## GdLuCu2O2S2 (space group P4mm, #99)
ML-r²SCAN results
m_h* (ab plane): 0.9 m₀

## K5EuScBr8Cl2 (space group P3, #143)
ML-r²SCAN+rVV10 results
VB1–VB2 splitting in the spin channel of the VBM: 0.00 eV

## Al2PdO5 (space group Cmcm, #63)
ML-r²SCAN+U results
electron m* (∥ c): 1.1 m₀

## SrEu8CdBi8 (space group P4/nmm, #129)
ML-r²SCAN+rVV10 results
absorptance averaged over the solar spectrum in the opaque limit: 62 %